Estimates from a network trained on simulations for possibly hypothetical materials (not simulated directly)

ML-DFT-r2SCAN predicts that the F₃Te (100) surface in Pm3̄n has a work function φ of 5.41 eV. ML-DFT-r2SCAN predicts that the dilute limit of Ta doping in Nb (columbium) in Im3̄m has an impurity solution energy relative to its pure element of -0.01 eV. ML-DFT-r2SCAN gives the (110) surface of Fe5Ta11O32 in Cmmm a work function φ of 4.16 eV. ML-DFT-r2SCAN predicts that perovskite calcium metastannate has an ε(0) of 16.0. ML-DFT-r2SCAN gives a crystalline Hf₃W gate on amorphous Al₂O₃ (remark: a learned potential made the glass; this method failed a lab check) an effective work function (EWF) of 3.65 eV. ML-DFT-HSE06 gives a native aluminum interstitial (Alᵢ) in Al₂InSb₃ in P4̄m2 (remark: further charges may be stable) a transition level ε(+/0) measured from the VBM of 1.43 eV. ML-r2SCAN+rVV10 predicts that non-crystalline SiO₂-La₂O₃-TiO₂-ZrO₂ (molar ratio 74:10.5:9.9:5.5) (remark: a learned potential made the glass) has an energy of formation ΔEf of -3.19 eV/atom. ML-r2SCAN+rVV10 gives amorphous Si48H42N10 at 2.599 g/cm³ (remark: a learned potential made the glass) a tensile modulus of 137 GPa. ML-HSE06 + spin-orbit coupling gives Al0.8125Ga0.1875As/GaAs on GaAs(110) (remark: this method failed a lab check) a CBO (second layer − the first layer) of -0.18 eV. ML-r2SCAN+rVV10 predicts that a NiSi(011) (Pnma)/GaAs(110) (F4̄3m) junction (remark: this method failed a lab check) has a work of interfacial separation of 1.45 J/m2. ML-DFT-r2SCAN gives the In₃AlO₆ (112̄0) surface in R3 an ionization potential of 6.53 eV. an ML model of the study of a defect (r2SCAN, against HSE06's band edges) predicts that gallium incorporated on the antimony sublattice (Ga_Sb) in Zr₃Pt₃Sb₄ in I4̄3d (remark: further charges may be stable) has an E_form (mid-gap Fermi level, growth conditions favoring the defect) of 0.92 eV.